Estimated by a model fitted to DFT

- polar orthorhombic HfO$_{2}$, interstitial vanadium diffusion, q=0: ML-predicted r²SCAN migration barrier 2.27 eV
- 4H-SiC, Be on Si's site next to interstitial Ni: ML-predicted HSE06 complex binding energy for total charge -1 2.06 eV
- alpha-GaN, complex of Mo in place of one Ga atom and an Y atom occupying a Ga site: estimated HSE06 (remark: shallow levels aren't counted) ε(+2/+1) − E_V 1.54 eV
- α-Al2O3, Si at an Al site paired with interstitial Li: ML-estimated HSE06 binding energy with pair and constituents neutral 3.1 eV
- alpha-quartz SiO2 (space group P3221), F replacing an O atom paired with a C_i interstitial: ML-HSE06 energy gain upon F_O(0) + C_i(0) → F_O–C_i(0) 3.51 eV